{"formula": "tetragonal FePdIn₆", "sg": "P4/mmm, #123", "case": "(111) face", "xc": "ML-r2SCAN", "WF [eV]": 4.17}
{"formula": "hexagonal CdHf₂VN₄", "sg": "P6₃/mmc, #194", "case": "(101̄2) face", "xc": "ML-r2SCAN", "surface energy [J/m^2]": 1.48}
{"formula": "Tm3Pd4Si4", "sg": "Immm", "case": "(114) surface", "xc": "ML-r2SCAN", "WF [eV]": 4.02}
{"formula": "RuAsP", "sg": "Pmn21", "case": "interstitial H, in the growth that favours it most", "xc": "ML-r2SCAN with HSE06 band edges", "remark": "further charges may be stable", "formation energy (EF = Eg/2) [eV]": 1.41}